Surrogate-model predictions

face-centered cubic Pt(111) on a hexagonal LiPd(10-11) substrate by ML-estimated r²SCAN+rVV10 → work of separation 3.48 J/m²
P213 PdGa(111) on F-43m BAs(111)B by ML-estimated r²SCAN+rVV10 (remark: this method failed a lab check: work of separation) → work of separation 2.76 J/m²
tetragonal TiAl(001) on a half-Heusler DyNiSb(100) substrate by ML-estimated r²SCAN+rVV10 (remark: this method failed a lab check: work of separation) → work of separation 3.32 J/m²
P63/mmc WS2(0001) on P-3m1 BaMg2Sb2(0001) by ML-estimated r²SCAN+rVV10 → work of separation 0.39 J/m²
P63/mmc Pt2Si3(0001) on R-3 CaPdF6(01-12) by ML-estimated r²SCAN+rVV10 (remark: this method failed a lab check: work of separation) → work of separation 2.59 J/m²
zircon-type TaBO4(110) on an orthorhombic MgB4(001) substrate by ML-estimated r²SCAN+rVV10 → work of separation 2.06 J/m²
face-centered cubic Al(100) on a tetragonal Sn(100) substrate by ML-estimated r²SCAN+rVV10 → work of separation 1.27 J/m²
hexagonal NbAu2(10-10) on a trigonal SrMg2As2(10-11) substrate by ML-estimated r²SCAN+rVV10 (remark: this method failed a lab check: work of separation) → work of separation 1.76 J/m²
orthorhombic FeP2(101) on an orthorhombic Na2S5(110) substrate by ML-estimated r²SCAN+rVV10 → work of separation 0.67 J/m²
pyrite CuS2(110) on a cubic ZnGa2O4(110) substrate by ML-estimated r²SCAN+rVV10 (remark: this method failed a lab check: work of separation) → work of separation 1.15 J/m²
cubic VN(100) on a layered hexagonal MgMoN2(0001) substrate by ML-estimated r²SCAN+rVV10 (remark: this method failed a lab check: work of separation) → work of separation 1.89 J/m²
Fm-3m Yb(110) on P42/mnm MoO2(001) by ML-estimated r²SCAN+rVV10 → work of separation 2.09 J/m²
tetragonal InGaSb2(112) [zincblende (110)] on a cubic CuCl(110) substrate by ML-estimated r²SCAN+rVV10 → work of separation 0.35 J/m²
face-centered cubic Pt(110) on a cubic GaN(110) substrate by ML-estimated r²SCAN+rVV10 (remark: this method failed a lab check: work of separation) → work of separation 2.64 J/m²
tetragonal Ir3Si(110) on a full-Heusler Co2FeAl(110) substrate by ML-estimated r²SCAN+rVV10 → work of separation 4.95 J/m²
Y(0001) on TiO2(001) (anatase structure) by ML-estimated r²SCAN+rVV10 (remark: this method failed a lab check: a work of adhesion's change between two substrates) → work of separation 2.84 J/m²